compound  space group  functional  remark  estimated band gap [eV]
Tl3O2N  Fddd  ML-HSE06  -  0.90
BiSnNpO6  P42nm  ML-HSE06  -  2.69
RaWIrO6  P312  ML-HSE06  -  1.52
Zn2HfSnN4  C2  ML-HSE06  -  2.31
SnPt4Pd  F-43m  ML-HSE06  -  0.00
Gd3BiO4I4  Amm2  ML-HSE06  -  3.80
La3GaBr3  Imma  ML-HSE06  -  0.00
CuWO4  Pc  ML-HSE06  -  3.20
KSc8GaTe4  Imma  ML-HSE06+D3  -  0.00
HoLuF6  P-1  ML-HSE06  4f levels left out  9.39
In4O3PH11Br12  Cm  ML-GW (G₀W₀@HSE06)  -  4.32
C3H4N4O2  P21/c  ML-HSE06  -  4.72
KSc5Se8  C2/m  ML-HSE06+D3  -  1.81
Sc6TiS8  Fm-3m  ML-HSE06  -  0.00
Y8SiTe3S3  R-3m  ML-HSE06  -  0.00
C14H16Cl2PtS2  P-1  ML-HSE06  -  3.35
AlSiTe3  P-31m  ML-HSE06  -  1.69
W7Te30  P1  ML-HSE06+D3  -  0.87
CuTi2N3  R-3m  ML-HSE06  -  1.18
ScGeTe3  C2/c  ML-HSE06+D3  -  0.91
SrEu3Ga6Pb2Cl24F8  C2/m  ML-HSE06  -  2.28
AgGeF3  Pnma  ML-HSE06  -  4.18
CsC4Te3N2H4Cl  P-1  ML-HSE06  -  1.53
Rb2PbSi3O9  P63/m  ML-HSE06  -  4.24